Q: What does ML-r²SCAN+U give for rhombohedral Mn2HfGeO6 [R3, No. 146]?
A: The formation energy is -2.53 eV per atom.

Q: What does ML-r²SCAN, quasi-harmonic to first order give for tetragonal BAsO4 [I4_1/amd, No. 141]?
A: The mean linear thermal expansion at 300 K by r2SCAN is 4.0 10⁻⁶/K.